Estimates for ideal, clean interfaces

{"formula": "Cu2GeTe3(101) [Imm2]/Rb2TeCl6(111) [Fm-3m] junction", "xc": "surrogate r2SCAN+rVV10", "remark": "this method failed a lab check: work of separation", "work of separation [J m-2]": 0.31}